* Si8H12FNBa4Se (P-1): ML-r2SCAN+rVV10 shifted to the HSE06 gap long-wavelength birefringence 0.113
* CuPd(110) on Ta2Si(101) (CuAl2 structure): ML-r2SCAN+rVV10 interfacial distance 1.83 angstrom
* Rh₂Fe₂Ca (I4/mmm, no. 139): ML-r2SCAN meta-GGA speed of sound (longitudinal) 5.05 km/s
* ordered Rb₀.₅K₁.₅AuBi (P1, no. 1): ML-r2SCAN shifted to the HSE06 gap+SOC photon energy at which the direct absorption coefficient reaches 1 μm⁻¹ 1.35 eV
* YSn₃Ge₁₅Pt₁₄ (I4̄m2, no. 119): ML-r2SCAN meta-GGA Pugh's ratio B/G 2.65
* IrPd₄Mg (C2/m, no. 12): ML-r2SCAN meta-GGA imaginary part of the interband dielectric function at 1.25 eV 42.5
* RuAl(110)/Ta-terminated Ta₂B(001) stack: ML-r2SCAN+rVV10 (remark: this method failed a lab check) adhesion energy Wad (capped at twice the metal's surface energy) 5.2 J/m2
* SrBi₂O₇B₂ (P6₃/m, no. 176): ML-r2SCAN+rVV10 modulus of elasticity in tension 102 GPa
* PtIn₂Cl₈ (P2₁/c, no. 14): ML-r2SCAN+U+rVV10 shifted to the HSE06 gap estimated onset energy in excess of the band gap Eg 0.185 eV
* In2SiS (I-42d): ML-HSE06 hybrid DFT ρ 4.43 g/cc
* HoSnSbO6 (P-31c): ML-r2SCAN meta-GGA effective LO phonon energy ħω_LO 65.5 meV
* Sn₃Pd₄Mg (I4/mmm, no. 139): ML-r2SCAN meta-GGA real permittivity ε′ at 633 nm -9.9
* La₈As₄PdRh₂ (R3m, no. 160): ML-r2SCAN meta-GGA reflectance (λ = 633 nm) 38.4 %
* FeLaN (P4₂/mmc, no. 131): ML-r2SCAN meta-GGA solar absorptance αs (opaque) 54.6 %
* Cu₈Ni (I4/mmm, no. 139): ML-r2SCAN meta-GGA C11 277 GPa
* SnSrO₂S (P4mm, no. 99): ML-r2SCAN meta-GGA maximum phonon gap width Δω_max 19 cm⁻¹
* Ru₂₁Fe₃Th₈C₁₆ (P6/mmm, no. 191): ML-r2SCAN meta-GGA reflectance (λ = 650 nm) 54.5 %
* TiNiCo4 (F-43m): ML-r2SCAN meta-GGA Fermi-level density of states 1.17 per eV per atom
* MgLa4Pt4 (I4/m): ML-r2SCAN meta-GGA imaginary dielectric function ε2(633 nm) 12.3
* La2In12Co2Cu11 (P21): ML-r2SCAN meta-GGA real permittivity ε′ at 633 nm -7.7
* V₃₂N₃ (P2/m, no. 10): ML-r2SCAN meta-GGA ρλ along the worst axis 17.9 ×10⁻¹⁶ Ω m²
* VZnMg₁₄O₁₆ (Pmmm, no. 47): ML-r2SCAN+U mean atomic volume 9.35 A^3/atom
* Sc₈P₃SeS₄ (R3̄m, no. 166): ML-r2SCAN+rVV10 ωp,max 4.45 eV
* Ti₂₈Si₂Bi₆Sb₄Se₃ (P6̄2m, no. 189): ML-r2SCAN meta-GGA C44 50.1 GPa
* Zr₃SiTi (Cmcm, no. 63): ML-r2SCAN meta-GGA C66 81.1 GPa
* C₆H₈NaNO₉S (P1̄, no. 2): ML-r2SCAN+rVV10 C33 42 GPa
* SnBeTl₂S₄ (I4̄2m, no. 121): ML-r2SCAN meta-GGA linear birefringence 0.174
* Mn₄NbZr (F4̄3m, no. 216): ML-r2SCAN meta-GGA speed of sound (transverse waves) 3.36 km/s
* Pt₄Ti₃Y₈La₃ (P4/mmm, no. 123): ML-r2SCAN meta-GGA abs. cross section per particle volume (small sphere in water, 400–700 nm) 20.8 μm²/μm³
* ordered LaIn₀.₅Al₁.₅Cu₂ (P4̄m2, no. 115): ML-r2SCAN meta-GGA imaginary part of the interband dielectric function at 0.75 eV 39.3
* Er2InTe (R-3m): ML-r2SCAN meta-GGA speed of sound (transverse waves) 1.86 km/s
* Na2PdSeS (Cmc21), at 300 K: ML-r2SCAN+rVV10 phonon thermal conductivity (κph) 2.14 W/(m·K)